Estimates for ideal, clean interfaces

* Fm-3m LuS(100) on R-3m PtTe(0001): ML-r2SCAN+rVV10 W_sep 1.2 J/m²
* rhombohedral nickel carbide (11-23)/orthorhombic Zr3AlN(001) junction: ML-r2SCAN+rVV10 W_sep 4 J/m²
* P6/mmm ZrB2(0001) on Cmcm ZrSi2(021): ML-r2SCAN+rVV10 W_sep 3.9 J/m²
* 1T-PtTe2(0001)/C49 hafnium digermanide (001) junction: ML-r2SCAN+rVV10 W_sep 0.9 J/m²
* trigonal erbium oxyselenide (0001)/zircon gadolinium vanadate (100) junction: ML-r2SCAN+rVV10 W_sep 1 J/m²
* P63/mmc Zr2InN(0001) on R-3m Bi(0001): ML-r2SCAN+rVV10 W_sep 1.6 J/m²
* tetragonal barium orthostannate (001)/cubic cadmium telluride (100) junction: ML-r2SCAN+rVV10 W_sep 0.5 J/m²
* A15 tungsten(110)/tetragonal barium ditelluride (112) junction: ML-r2SCAN+rVV10 (remark: this method failed a lab check: work of separation) W_sep 2.2 J/m²
* P6/mmm NbAu2(10-11) on I4/mcm Mo5Si3(110): ML-r2SCAN+rVV10 W_sep 3.6 J/m²
* hexagonal Hf3Al3C5(0001)/cubic YZn(111) junction: ML-r2SCAN+rVV10 W_sep 2.8 J/m²
* α-Al(100)/hexagonal Nb4AlC3(0001) junction: ML-r2SCAN+rVV10 W_sep 4.1 J/m²
* L12 NbRh3(100)/hexagonal tungsten disulfide (0001) junction: ML-r2SCAN+rVV10 (remark: this method failed a lab check: work of separation) W_sep 1.7 J/m²